Surrogate-model predictions for materials that may not exist.

formula	functional	remark	interfacial work of separation [J/m2]
two-layer TeO₃ slab	ML-r2SCAN+rVV10	this method failed a lab check	0.486
bilayer SrZrBr6	ML-r2SCAN+rVV10	this method failed a lab check	0.221
two-layer ZrNI slab	ML-r2SCAN+rVV10	this method failed a lab check	0.261
bilayer LaAgP2Se6	ML-r2SCAN+rVV10	this method failed a lab check	0.261